Surrogate-model predictions

Within surrogate r²SCAN+rVV10, the pyrochlore bismuth iridate (100)/cubic lanthanum nitride (100) interface (remark: this method failed a lab check: work of separation) is found to have an interface separation energy of 1.8 J m⁻².
the tetragonal copper indium diselenide (110)/cubic rubidium auride (110) interface was studied in surrogate r²SCAN+rVV10, where its interface separation energy equals 0.7 J m⁻².
the hexagonal magnesium(10-10)/tetragonal CuAu(001) interface was studied in surrogate r²SCAN+rVV10, where its interface separation energy equals 2.7 J m⁻².
P-3m1 Ta2C(01-11) on P21/c LaTaO4(100) was studied in surrogate r²SCAN+rVV10 (remark: this method failed a lab check: work of separation), where its interface separation energy equals 1.5 J m⁻².